{"formula": "film of In(101) on Cu3TaS4(110)", "xc": "ML-r²SCAN+rVV10", "remark": "this method failed a lab check", "work of separation [J/m2]": 0.73}
{"formula": "P-421m BaSe3(100) on Fd-3m Si(100), fit 2", "xc": "ML-r²SCAN+rVV10", "remark": "this method failed a lab check", "work of separation [J/m2]": 1.58}
{"formula": "film of W2C(101) on Pd3P2S8(0001)", "xc": "ML-r²SCAN+rVV10", "remark": "this method failed a lab check", "work of separation [J/m2]": 2.43}
{"formula": "film of PdCoO2(0001) on BaNiO3(10-10)", "xc": "ML-r²SCAN+rVV10", "remark": "this method failed a lab check", "work of separation [J/m2]": 1.99}
{"formula": "film of YCo5(0001) on TiN(100)", "xc": "ML-r²SCAN+rVV10", "remark": "this method failed a lab check", "work of separation [J/m2]": 2.77}
{"formula": "film of Fe(100) on Al(100)", "xc": "ML-r²SCAN+rVV10", "remark": "this method failed a lab check", "work of separation [J/m2]": 3.82}
{"formula": "Pnma CaTiO3(100) on P63/mmc MoS2(0001)", "xc": "ML-r²SCAN+rVV10", "remark": "this method failed a lab check", "work of separation [J/m2]": 0.37}
{"formula": "P63/mmc Pm(0001) on Pm-3m BaZrO3(100)", "xc": "ML-r²SCAN+rVV10", "remark": "this method failed a lab check", "work of separation [J/m2]": 1.77}
{"formula": "film of BaF2(111) on InN(0001)A, coincidence cell 2", "xc": "ML-r²SCAN+rVV10", "remark": "this method failed a lab check", "work of separation [J/m2]": 0.92}
{"formula": "film of LiF(100) on V2AlC(0001)", "xc": "ML-r²SCAN+rVV10", "remark": "this method failed a lab check", "work of separation [J/m2]": 0.77}
{"formula": "P-3m1 PdTe2(0001) on Ibam SiSe2(100), fit 2", "xc": "ML-r²SCAN+rVV10", "remark": "this method failed a lab check", "work of separation [J/m2]": 0.20}
{"formula": "film of ScAl3(111) on MgO(100)", "xc": "ML-r²SCAN+rVV10", "remark": "this method failed a lab check", "work of separation [J/m2]": 0.68}
{"formula": "P-6m2 InSe(0001) on I41/a CaMoO4(101), fit 4", "xc": "ML-r²SCAN+rVV10", "remark": "this method failed a lab check", "work of separation [J/m2]": 0.29}
{"formula": "film of Ti3InN(100) on CoAl(110)", "xc": "ML-r²SCAN+rVV10", "remark": "this method failed a lab check", "work of separation [J/m2]": 3.50}
{"formula": "Pm-3m KZnF3(100) on I4/mmm Na2HgO2(001)", "xc": "ML-r²SCAN+rVV10", "remark": "this method failed a lab check", "work of separation [J/m2]": 1.10}
{"formula": "P63/mmc Hf(10-10) on P6/mmm TaB2(0001)", "xc": "ML-r²SCAN+rVV10", "remark": "this method failed a lab check", "work of separation [J/m2]": 5.66}
{"formula": "film of ScAs(100) on GeSe(100)", "xc": "ML-r²SCAN+rVV10", "remark": "this method failed a lab check", "work of separation [J/m2]": 0.57}
{"formula": "film of SrAg5(0001) on ScN(100)", "xc": "ML-r²SCAN+rVV10", "remark": "this method failed a lab check", "work of separation [J/m2]": 1.08}
{"formula": "film of Rh2P(110) on hexagonal Co(0001)", "xc": "ML-r²SCAN+rVV10", "remark": "this method failed a lab check", "work of separation [J/m2]": 3.81}
{"formula": "I-42d SiO2(001) on Fd-3m PrMg2(111), fit 3", "xc": "ML-r²SCAN+rVV10", "remark": "this method failed a lab check", "work of separation [J/m2]": 2.70}
{"formula": "film of AgLaOS(001) on LaPb3(110)", "xc": "ML-r²SCAN+rVV10", "remark": "this method failed a lab check", "work of separation [J/m2]": 1.73}
{"formula": "film of YPtSb(110) on MoSe2(0001)", "xc": "ML-r²SCAN+rVV10", "remark": "this method failed a lab check", "work of separation [J/m2]": 0.66}
{"formula": "film of RuAl(100) on triclinic HfZrO4(001) [baddeleyite (001)]", "xc": "ML-r²SCAN+rVV10", "remark": "this method failed a lab check", "work of separation [J/m2]": 2.53}
{"formula": "film of NbB2(10-11) on Sb2S3(101)", "xc": "ML-r²SCAN+rVV10", "remark": "this method failed a lab check", "work of separation [J/m2]": 1.03}
{"formula": "film of V6Si5(110) on Ni2Si(100)", "xc": "ML-r²SCAN+rVV10", "remark": "this method failed a lab check", "work of separation [J/m2]": 4.31}
{"formula": "film of SrNb2O6(011) on PbTi3O7(100)", "xc": "ML-r²SCAN+rVV10", "remark": "this method failed a lab check", "work of separation [J/m2]": 1.17}
{"formula": "film of Ca(111) on hexagonal MoTe2(0001), coincidence cell 2", "xc": "ML-r²SCAN+rVV10", "remark": "this method failed a lab check", "work of separation [J/m2]": 0.93}
{"formula": "film of TaN(11-20) [P-6m2] on WSe2(0001)", "xc": "ML-r²SCAN+rVV10", "remark": "this method failed a lab check", "work of separation [J/m2]": 1.00}
{"formula": "I4/mmm Y2BiO2(103) on P-421m BaS3(001)", "xc": "ML-r²SCAN+rVV10", "remark": "this method failed a lab check", "work of separation [J/m2]": 1.00}
{"formula": "film of MgTe2(110) on Ca2Al2O5(010)", "xc": "ML-r²SCAN+rVV10", "remark": "this method failed a lab check", "work of separation [J/m2]": 1.16}
{"formula": "film of Cu2O(110) on Ag2ZnSiS4(010)", "xc": "ML-r²SCAN+rVV10", "remark": "this method failed a lab check", "work of separation [J/m2]": 1.08}
{"formula": "film of ScRh3(111) on YB6(111)", "xc": "ML-r²SCAN+rVV10", "remark": "this method failed a lab check", "work of separation [J/m2]": 3.72}